# Approximate values from a learned model

Ni$_6$Pt$_2$Sb in P$\bar{1}$ / ML-r²SCAN / Drude plasma energy ħΩ_p 3.81 eV
Cs2NiAlS4 in Fddd / ML-r²SCAN+rVV10 / effective hole mass 5.6 m_e
Y$_6$FeCu$_3$Sn$_3$Ge$_5$ in P3m1 / ML-r²SCAN / bulk modulus B$_0$ 83 GPa
La$_2$SnS$_5$ in Pbam, F atom occupying a S lattice site / ML-HSE (remark: further charges may be stable) / (+/0) level relative to the valence band maximum 0.53 eV
PdTh$_2$Se$_4$ in Fdd2, (031) surface / ML-r²SCAN+rVV10 / ionization potential (IP) 4.94 eV
Sn$_2$TeO$_5$ in C2/c / ML-r²SCAN / electron effective mass 0.79 m_e
AgAuF$_4$ in I4/mcm, (001) surface, from the bulk band edges / ML-HSE / ionization potential (IP) 7.80 eV
La$_2$SeSF$_2$ in P4mm, at 300 kelvin / ML-r²SCAN / monoisotopic lattice thermal conductivity 3.5 W/(m K)